Estimated by a model fitted to DFT

Within estimated DFT-HSE06, a tantalum–vacancy defect pair (TaGa–VGa) in wurtzite GaN is found to have a binding energy for (Ta_Ga–V_Ga)^{2+} formed from Ta_Ga^{2+} + V_Ga^{0} (positive = bound) of 0.8 eV.